HfAlSiOxNy glass (Hf:Al:Si = 57:34:9, O:N = 50:50) by ML-r2SCAN+rVV10 (remark: a learned potential made the glass) -> average bond length 2.026 angstrom
Ga5Ag13 [Pm] by ML-r²SCAN -> C12 81 GPa
Co4Zr12CN2O10 [I4/mmm] by ML-r²SCAN -> Young's modulus 271 GPa
CaMgTaNbRu4 [P3m1] by ML-r²SCAN -> Debye velocity 3.16 km s⁻¹
cubic titanium carbide (100) on trigonal calcium magnesium nitride (10-11) by ML-r2SCAN+rVV10 -> interface dipole potential 1.95 eV
Al3In3SiS8 [P222] by ML-r2SCAN shifted to the HSE06 gap -> birefringence at a wavelength of 589 nm 0.28
Pb2FeWO6 [C2/m] by ML-r2SCAN+U -> energy of the lowest non-ferromagnetic order relative to the ferromagnetic state -5 meV per magnetic atom
PdCu2Ga5In10Ti12 [P4/mmm] by ML-r²SCAN -> θ_Debye 362 K
BiCo4O8 [C2/m] by ML-r2SCAN+U shifted to the HSE06 gap -> index of refraction n for 589 nm light 2.90
CaSO4 [P2_1/c] by ML-HSE -> electronic part of the polarisability (αel) 5.98 Å³ per formula unit
Au6Ca2GeSb [C2/m] by ML-r²SCAN -> real part ε1 of the complex permittivity for 633 nm light -11.6
Cd2La [Im-3m] by ML-r²SCAN -> C44 24.3 GPa
Mn3Ho18As2Se4 [P-62m] by ML-r2SCAN+rVV10 -> universal anisotropy index A^U 0.121
AlAuCa6 [I4/mmm] by ML-r²SCAN -> CIE L* 86.0
BiSm2O2 [I4/mmm] by ML-r²SCAN -> smallest principal value of unscreened ħω_p 0.35 eV
FeY3O6 [Cmc2_1] by ML-r²SCAN -> highest long-wavelength LO phonon frequency ωLO 671 cm^-1
PdGa2CaO6 [C2] by ML-r²SCAN -> atomic volume 12.0 Å³/atom
Au7Pd3Mg10ErBa9 [P-62m] by ML-r²SCAN -> interband ε2 at 1.5 eV 18.8
Hf2AgTe4 [P-1] by ML-r2SCAN+rVV10 -> ρλ 35.8 ×10⁻¹⁶ Ω m²
Cr2Mg3Te13S12 [Cmmm] by ML-r²SCAN -> volume scaling exponent of the magnetic moment 0.23
AlB [P2/m] by ML-r²SCAN -> density of states at the Fermi level 0.202 per eV per atom
Sc12Zn11GePd12 [P2_1] by ML-r²SCAN -> resistivity × MFP along the best axis 15.5 ×10⁻¹⁶ Ω m²
ZnLaMgGe [F-43m] by ML-r²SCAN -> interband ε2 at 1.5 eV 21.6
K2HfIr3O12 [R-3m] by ML-r²SCAN -> density of states at the Fermi level 0.251 per eV per atom